All results below come from a machine-learned surrogate that estimates what the named method would give; none is a calculation or measurement. Some random noise has been added.

This section concerns an interstitial B atom and an interstitial Sc atom on neighbouring sites in Si (Fd-3m) (remark: all defects neutral), whose pairwise binding energy in surrogate HSE06 is about 2.1 eV.
The surrogate r2SCAN data give the relaxed work of separation (cost per unit area of detaching the film, with the impurity on the more favourable face) for an overlayer of AgMg(110) on GaN(10-10) (wurtzite structure) with 14.2 B atoms per square nanometre at the buried interface (remark: not checked against measurements) as about 1.6 J/m2.
If you need the attachment energy (one extra neutral interstitial joining a neutral cluster, positive if bound) for Si (Fd-3m) containing interstitial Ag attached to the dopant-decorated vacancy Al4V, surrogate HSE06 gives 2.7 eV.
The surrogate r2SCAN value of the bulk-to-interface transfer energy (dopant energy at the best interface site minus that in the semiconductor) for Al on the Si sublattice at the interface of Si(111) with an overlayer of Zr5Ge3 (remark: an idealized interface) is about -1.0 eV.
[surrogate r2SCAN] The best-site segregation energy for an extra Na atom between lattice sites at the interface of SiGe(110) with an overlayer of Nb3Au2 (remark: an idealized interface) is -1.3 eV.
Within surrogate HSE06, the incremental binding energy (separate cluster and interstitial minus the combined complex, all neutral) for a single Mg2V defect in silicon after capturing one Hf atom in an interstitial position comes to 2.3 eV.
Our surrogate r2SCAN estimate of the segregation energy (final minus initial energy as the dopant leaves the semiconductor interior for the best interface site) for the IrGe (MnP type)/Si(111) heterointerface hosting a single Ge atom replacing Si (remark: an idealized interface) is 0.50 eV.
Note that the surrogate r2SCAN interfacial segregation energy for substitutional Ga at the junction of Pt2Ga3 and Ge(001) (remark: an idealized interface) is about -0.5 eV.
For a defect pair in In2O3 with one Cu atom in an interstitial position next to the Pd interstitial, the binding energy (separated minus paired, all defects neutral) at the surrogate HSE06 level of theory is about 0.7 eV.
Note on substitutional Se on the Te site and the S interstitial in adjacent positions in the zinc-blende CdTe lattice: pairing energy (isolated neutral defects minus neutral pair, positive if bound) with surrogate HSE06 is -0.1 eV.
Checked the surrogate HSE06 association energy (energy released on pairing, with all species neutral) for the nearest-neighbour pair of P on the Cu sublattice and a vacancy left by a missing O atom in cuprite Cu2O and got 2.4 eV.
For the relaxed work of separation (cost per unit area of detaching the film, with the impurity on the more favourable face) of W(110) on Ta2C(01-11) (anti-CdI2 structure) with a sheet density of 1.0e15 Cl atoms per cm² where the two meet (remark: not checked against measurements), surrogate r2SCAN yields about 1.12 J/m².
Evaluating the pairwise binding energy for a single Pd adatom in the first coordination shell of Sb at a site normally held by S in monolayer WS2 (remark: all defects neutral) with surrogate HSE06 gives 2.0 eV.
Our surrogate r2SCAN+rVV10 estimate of the relaxed interfacial work of separation for the Au(111)/rutile-type IrO2(110) interface after the addition of 1.3e15 P atoms per square centimetre (remark: this method has passed no lab check, and failed one on pairs that react) is 1.5 J/m2.
Turning to the Ca(001)/Ga2O3(100) (β-gallia structure) stack with 1.4e15 atoms/cm² of B between the layers (remark: this method failed a lab check: a work of adhesion's change between two substrates), the surrogate r2SCAN+rVV10 interfacial work of separation amounts to 0.87 J/m2.
The value we adopt for the surrogate r2SCAN relaxed separation work of the Sn(100)/B-ended aluminium diboride-type HfB2(0001) junction incorporating F at a dose of 4.9e14 cm^-2 (remark: not checked against measurements) is 1.0 J/m2.
